OsTe2 [Pnnm], S on Te's site, in the growth that favours it most by ML-r2SCAN with HSE06 band edges (remark: further charges may be stable) -> ΔH_f (E_F = E_VBM + E_g/2) 0.77 eV
Cu6NbVTe8 [P-42m], Zr on Nb's site, in the growth that favours it most by ML-r2SCAN+rVV10 with HSE06 band edges (remark: further charges may be stable) -> ΔH_f (E_F = E_VBM + E_g/2) 0.21 eV